According to ML-DFT-r2SCAN, LiRaLaS3 (space group C2/c) has a predicted band gap of 2.46 eV.
According to ML-DFT-r2SCAN, a-Ga2O3–ZnO–In2O3–Al2O3 (55.2 mol% Ga2O3, 27.6 mol% ZnO, 12.9 mol% In2O3, 4.3 mol% Al2O3) (remark: a learned potential made the glass) has a static dielectric constant of 12.1.
At the ML-r²SCAN+rVV10 with HSE06 band edges level, Fm-3m ThP(100) on P4mm PbTiO3(100) (remark: this method failed a lab check) shows an electron barrier of 0.18 eV.
At the ML-r²SCAN+rVV10 with HSE06 band edges level, the Ni(111)/LaInO3(010) interface shows an electron barrier of 1.99 eV.
At the ML-r²SCAN+rVV10 level, the (100) surface of Ca3ScAs3 (space group Pnma) shows a surface energy of 0.80 J/m2.
At the ML-rev-vdW-DF2 level, silicon monoselenide (space group Cmc21) shows a formation energy of -0.27 eV/atom.
At the ML-DFT-r2SCAN level, an InSiAgRu3(10-12) slab (space group P63/mcm) shows a work function of 4.54 eV.
At the ML-r²SCAN, averaged at 300 K, over all directions level, C6H6BIO2 (space group P-1) shows a mean hole mass of 4.1 mₑ.